Calculated results with some random noise added

{"compound": "monoclinic HfO2", "system": "N on O's site next to Sc on Hf's site", "method": "approximate HSE06", "remark": "the host may rearrange around N_O(+3)", "fixed-charge binding energy for N_O(+3) + Sc_Hf(-1) → N_O–Sc_Hf(+2) [eV]": 1.79}
{"compound": "h-BN", "space_group": "P63/mmc", "system": "Mg_B-Si_B pair", "method": "approximate HSE06", "binding energy (positive if they attract) (Mg_B(0) + Si_B(+1) → Mg_B–Si_B(+1)) [eV]": 0.58}
{"compound": "β-Ga2O3", "system": "Cl_O-Ti_Ga complex", "method": "approximate HSE06", "ε(+2/+1) above the valence band maximum [eV]": 2.71}
{"compound": "2H-WSe2", "space_group": "P63/mmc", "system": "O on Se's site next to Re on W's site", "method": "approximate HSE06", "remark": "the donor level of Re_W is probably too deep", "pair binding energy for a Fermi level at the valence band's top [eV]": -0.41}
{"compound": "silicon", "system": "Al_Si-Ge_Si pair", "method": "approximate HSE06", "complex binding energy for total charge -1 [eV]": 0.09}
{"compound": "m-ZrO2", "system": "first-neighbour pair formed by Sc occupying one Zr site and a vacant O site", "method": "approximate HSE06", "transition level above valence band (+1/0) [eV]": 3.49}
{"compound": "4H-SiC", "system": "pair made of vanadium incorporated on the Si sublattice and H at an interstitial site", "method": "approximate HSE", "binding energy of the complex for vanadium_{Si}⁰ + H_{i}¹⁺ → (vanadium_{Si}–H_{i})¹⁺ (energy cost of separating the pair) [eV]": 1.26}
{"compound": "La2O3", "space_group": "P-3m1", "system": "interstitially diffusing Sb in charge state -1, hexagonal", "method": "approximate r2SCAN", "migration energy (within the (0 0 1) plane) [eV]": 0.35}
{"compound": "cubic In2O3", "system": "O interstitial in the first coordination shell of a single H interstitial", "method": "approximate HSE06", "binding energy evaluated at the host's own trapped hole's level [eV]": -0.84}
{"compound": "ZnSe", "system": "Ca_Zn bound to a nearest-neighbour Zn vacancy carrying total charge -2, zinc-blende", "method": "approximate r2SCAN", "remark": "The r2SCAN search in 128 sites also met a path whose top is at only about 1.3 eV", "migration barrier (in all three dimensions) [eV]": 1.04}
{"compound": "zinc-blende SiGe", "space_group": "F-43m", "system": "vacancy on the Si site beside a Sn atom occupying a Ge site, an ordered alloy", "method": "approximate HSE06", "remark": "Sn_Ge(0) can rearrange into a lower defect", "binding energy associated with Sn_Ge(0) + v_Si(-1) → Sn_Ge–v_Si(-1) [eV]": 0.76}
{"compound": "HfZrO4", "space_group": "Pc", "system": "Ga on the Hf sublattice as a nearest neighbour of Ta occupying one Hf site, an ordered alloy", "method": "approximate HSE06", "remark": "the host may rearrange around Ga_Hf–Ta_Hf(+2)", "+2/+1 thermodynamic level (from VBM) [eV]": 0.17}
{"compound": "θ-Al2O3", "system": "H interstitial next to substitutional Ga on the Al site", "method": "approximate HSE06", "pair binding energy at total charge +1 [eV]": 0.13}
{"compound": "quartz-type GeO2", "system": "F on O's site next to interstitial H", "method": "approximate HSE06", "remark": "F_O–H_i(-2) has rearranged away from the named sites; the host may rearrange around F_O–H_i(-2); at or just beyond a band edge in HSE06", "transition level above valence band (0/-2) [eV]": 5.92}
{"compound": "α-quartz SiO2", "system": "C on O's site next to P on Si's site", "method": "approximate HSE06", "remark": "the host may rearrange around C_O–P_Si(+3); C_O–P_Si(+3) may not be converged", "location of ε(+3/+1) above the valence band edge [eV]": 0.61}
{"compound": "bixbyite Y2O3", "system": "F on O's site next to N on O's site", "method": "approximate HSE06", "binding energy (positive if they attract) (F_O(+1) + N_O(+2) → F_O–N_O(+3)) [eV]": -1.02}
{"compound": "periclase (MgO)", "system": "substitutional titanium on the magnesium sublattice paired with the magnesium vacancy", "method": "approximate HSE06", "pair binding energy at total charge 0 [eV]": 2.28}
{"compound": "zinc-blende CdTe", "system": "As-on-Te substitution and a vacancy left by a missing Cd atom on neighbouring sites", "method": "approximate HSE06", "remark": "the host may rearrange around As_Te–v_Cd(-1); As_Te–v_Cd can rearrange into a lower defect", "CBM-referenced depth of ε(-1/-2) [eV]": 1}
{"compound": "wurtzite AlN", "system": "complex of O replacing a N atom and Ti in place of one Al atom", "method": "approximate HSE06", "remark": "at or just beyond a band edge in HSE06", "-1/-2 charge-state transition energy above the VBM [eV]": 6.06}
{"compound": "wurtzite GaN", "system": "B replacing a Ga atom paired with substitutional Ge on the Ga sublattice", "method": "approximate HSE06", "binding energy with pair and constituents neutral [eV]": 0.4}
{"compound": "hafnon, HfSiO4", "system": "Pt_int^0", "method": "approximate HSE06", "long-range migration barrier (along [0 0 1]) [eV]": 0.67}
{"compound": "molybdenite (MoS2)", "space_group": "P63/mmc", "system": "1NN complex of Cl on the S sublattice with F on the S sublattice", "method": "approximate HSE06", "binding energy (Fermi level at the conduction band's bottom) [eV]": 0.61}
{"compound": "SnO2", "system": "Mo interstitial with charge +3, rutile, unpaired electrons: 3", "method": "approximate r2SCAN", "remark": "At the lowest form or the saddle a carrier is only weakly bound, and spreads over much of the supercell; If the spin changes on the way, to 1 unpaired electrons, the barrier in r2SCAN could be as low as 1.38 eV; If the spin changes on the way, to 1 unpaired electrons, the barrier in HSE06 could be as low as 1.51 eV", "hopping barrier for long-range diffusion (along [1 0 0]) [eV]": 1.14}
{"compound": "litharge-type SnO", "system": "sodium in place of one tin atom beside gallium on the tin site", "method": "approximate HSE06", "0/-2 thermodynamic level (from VBM) [eV]": 0.74}